purple plague (111) contact to 1L zirconium disulfide / ML-r2SCAN+rVV10 / work of separation without relaxation: 1.0 J m-2
K2MnCr2Se6 (potassium manganese chromium selenide) (C2/m) / ML-DFT-r2SCAN / elastic shear modulus: 23 GPa
glassy Ga11Ge12Te57Se20 (at.%) / an ML model of a learned potential / mass density: 5.2 g/cc
glassy (Y2O3)0.302(SiO2)0.331(B2O3)0.137(BaO)0.23 / ML-DFT-r2SCAN (remark: a learned potential made the glass) / ε_s: 12
C16H22N2O20P4Zn3 (P-1) / ML-r2SCAN+rVV10 / elastic shear modulus: 13 GPa
ordered TlMgCuGe0.5Si0.5O4 (P2_1) / ML-r2SCAN+U / E_f: -2.0 eV atom⁻¹
CaAg on ZnS(001) / ML-DFT-r2SCAN / interfacial energy: -2.2 J m-2
BaBeCl4 (barium beryllium chloride) (P2_1/m) / ML-r2SCAN+rVV10 / predicted electronic band gap: 6.3 eV
LaZrIn6 intermetallic (P-3), (11-20) slab / ML-DFT-r2SCAN / surface energy per unit area: 0.8 J m-2
La2Si3 (lanthanum silicide) (Cmcm) / ML-DFT-r2SCAN / Drude plasma energy ħΩ_p: 3.1 eV
BaY2CoO5 (barium yttrium cobalt oxide) (P1) / ML-r2SCAN+U / hole eff. mass: 11 m₀
glassy Al0.59Y0.24Si0.17O0.947N0.425 / ML-r2SCAN+rVV10 (remark: a learned potential made the glass) / mass density: 3.6 g/cc